SiSnO3 (R-3) | ML-HSE06 with spin-orbit coupling where it matters, averaged at 300 K | average hole effective mass (HSE06): 0.5 mₑ
Cs2RbBi2Br9 (P321, trigonal) | ML-r²SCAN+rVV10 | hole effective mass: 1.1 mₑ
P2MoO8 (Cmm2, orthorhombic) | ML-r²SCAN+rVV10 | hole effective mass: 5 mₑ
CsMg3Be4Sb3As6 (Pc, monoclinic) | ML-r²SCAN+rVV10 | hole effective mass: 0.4 mₑ
H9C14N2O2F (Pnma) | ML-r²SCAN+rVV10 | hole effective mass: 5 mₑ
CaCu2SiSeS3 (Cm, monoclinic) | ML-r²SCAN+rVV10 | hole effective mass: 1.1 mₑ
PrTm3S6 (Pm-3, cubic) | ML-r²SCAN+rVV10, without spin-orbit coupling, averaged at 300 K, over all directions | average hole effective mass: 0.9 mₑ
RbNiO2 (C2/m, monoclinic) | ML-r²SCAN+U+rVV10 | hole effective mass: 4 mₑ
K2LaTa5O15 (C2, monoclinic) | ML-r2SCAN | hole effective mass: 3 mₑ
CsZnAlSe3 (Cm) | ML-HSE06 with spin-orbit coupling where it matters, averaged at 300 K, over all directions | average hole effective mass (HSE06): 0.9 mₑ
La2ZrMn3CoO14 (C2/m) | ML-r²SCAN+U | hole effective mass: 5 mₑ
GeSn(AsO4)2 (P21/m, monoclinic) | ML-r²SCAN+rVV10 | hole effective mass: 2.5 mₑ
Li4PdHfO6 (C2, monoclinic) | ML-r2SCAN | hole effective mass: 3.2 mₑ
NaAgThSe3 (Cmcm) | ML-r²SCAN+rVV10 | hole effective mass: 1.2 mₑ
GaBiAs2O8 (Cc, monoclinic) | ML-r2SCAN | hole effective mass: 2.8 mₑ
LaSO3 (P-1, triclinic) | ML-r2SCAN | hole effective mass: 2.8 mₑ
Sr2(O2)Br3 (C2/m) | ML-r2SCAN | hole effective mass: 13 mₑ
CuMg3Br8 (C2/m, monoclinic) | ML-r²SCAN+U+rVV10 | hole effective mass: 3.1 mₑ
HgS2 (P-421m, tetragonal) | ML-r²SCAN+rVV10 | hole effective mass: 1.0 mₑ
Na5DyW4O16 (I41/a, tetragonal) | ML-r2SCAN | hole effective mass: 13 mₑ
Ni(BF4)F (Cmcm, orthorhombic) | ML-r2SCAN | hole effective mass: 12 mₑ
Ca3GeSi2O9 (P21/c) | ML-r2SCAN | hole effective mass: 11 mₑ
LiTlThTe3 (Cmcm, orthorhombic) | ML-r²SCAN+rVV10 | hole effective mass: 0.7 mₑ
RbClO2 (I41md) | ML-r2SCAN | hole effective mass: 4 mₑ